Surrogate-model predictions

[surrogate r2SCAN+rVV10] Pm-3m CoGa(111) on P63/mmc Zr2InN(0001): W_sep = 4.7 J/m2
[surrogate r2SCAN+rVV10] SnTe (110) (Fm-3m)/LaAlO3 (11-20) (R-3c) interface: W_sep = 0.6 J/m2